## trigonal AgF6IrPb in P-31c
ML-r²SCAN results
hole effective mass along the c axis: 6.5 m₀

## monoclinic Ba2NpS5Tl2 in C2/m
ML-r²SCAN results
predicted SOC-corrected band gap: 1.16 eV

## monoclinic ordered K1.5Na0.5AgAs in Pm
ML-r²SCAN+rVV10 results
hole effective mass along the c axis: 2.62 m₀

## triclinic CoMgO11Pt2Zn5 in P-1
ML-r²SCAN+U results
predicted hydrostatic deformation potential of the lowest direct gap (dE/d ln V): -1.70 eV

## hexagonal Mg3NiV4 in P-62m
ML-r²SCAN results
real part of the dielectric constant at a wavelength of 633 nm: -2.0

## rhombohedral ordered ZnSe0.75Te0.25 in R3m
ML-r²SCAN results
vibrational free energy F_vib at T = 100 K: 21.1 meV atom⁻¹

## tetragonal Ge3Pd8Rh4Sc9 in P4/mmm
ML-r²SCAN results
absorptive part of the interband relative permittivity at 2 eV: 13.8

## tetragonal Bi4CoPd3Sr2 in P-4m2
ML-r²SCAN+rVV10 results
absorptive part of the interband relative permittivity at 2 eV: 9.9